Estimated by a model fitted to DFT

| formula | method | remark | ideal work of separation [J/m²] |
|---|---|---|---|
| Sr(001)/PtCoO2(11−20) | surrogate r²SCAN+rVV10 | this method has passed no lab check, and failed one on pairs that react | 2.56 |
| Pm-3m MgPd(100) on P42/mnm MoO2(001) | surrogate r²SCAN+rVV10 | - | 2.1 |
| C2/m CuAl(11-2)/Pn-3m Cu2O(110) interface | surrogate r²SCAN+rVV10 | this method failed a lab check: work of separation | 2.39 |
| Fm-3m PtIn2(110)/P63/mmc C(0001) interface | surrogate r²SCAN+rVV10 | - | 0.34 |
| V(110)/rutile-structured TiO2(101) | surrogate r²SCAN+rVV10 | this method failed a lab check: a work of adhesion's change between two substrates | 3.19 |
| Fm-3m Cu(100) on Pnnm FeP2(101) | surrogate r²SCAN+rVV10 | this method failed a lab check: work of separation | 3.02 |
| Pm-3m NbIr3(111)/P21/c MoO2(010) interface | surrogate r²SCAN+rVV10 | - | 2.82 |
| Pnma NiSi(001)/Fm-3m NaF(100) interface | surrogate r²SCAN+rVV10 | this method failed a lab check: work of separation | 0.59 |
| Be(0001) on Al-ended Ti2AlN(0001) (211 MAX structure) | surrogate r²SCAN+rVV10 | this method has passed no lab check, and failed one on pairs that react | 2.52 |
| Fm-3m PbF2(110)/I41/amd ThCl4(101) interface | surrogate r²SCAN+rVV10 | - | 0.57 |
| Pnma NiSi(011)/Pm-3m LaZn(110) interface | surrogate r²SCAN+rVV10 | - | 3.1 |
| C2/m Nb6C5(021)/C2/m TaAs2(20-1) interface | surrogate r²SCAN+rVV10 | - | 2.56 |